compound	theory	remark	formation energy per atom [eV per atom]
melt-quenched amorphous Si₀.₅₃Nb₀.₄₇O₂.₂₃₅	ML-r²SCAN+rVV10	a learned potential made the glass	-2.89
a-Fe₀.₆₇W₀.₂₆Ti₀.₀₇	ML-r²SCAN	a learned potential made the glass	0.25
amorphous Ta59Ge41 oxide	ML-r²SCAN+rVV10	a learned potential made the glass	-2.53
melt-quenched amorphous W₀.₉₃Si₀.₀₇O₂.₉₃	ML-r²SCAN+rVV10	a learned potential made the glass	-2.25
melt-quenched amorphous Si₀.₄₈Hf₀.₂₈Al₀.₂₄O₁.₈₈	ML-r²SCAN+rVV10	a learned potential made the glass	-3.20
melt-quenched amorphous In₀.₄₉Zn₀.₄₅Ba₀.₀₆O₁.₂₄₅	ML-r²SCAN+rVV10	a learned potential made the glass	-1.75
melt-quenched amorphous Ge₀.₂₄Sb₀.₇₆	ML-r²SCAN+rVV10	a learned potential made the glass	0.15
melt-quenched amorphous Al₀.₉B₀.₁O₁.₅	ML-r²SCAN+rVV10	a learned potential made the glass	-3.15